RuIn/a-HfO2 / ML-DFT (r2SCAN) (remark: a learned potential made the glass; this method failed a lab check) / effective work function 3.97 eV
Hf3In on amorphous ZrO2 with 7 O/nm² between them / ML-DFT (r2SCAN) (remark: a learned potential made the glass; this method failed a lab check) / effective work function 3.60 eV